Task: estimate the ML-r²SCAN with HSE06 band edges result for La vacancy in Ca3LaYV4O16 (Pmc21) (in the growth that favours it most) (remark: further charges may be stable).
Answer: formation energy with the Fermi level at midgap 3.5 eV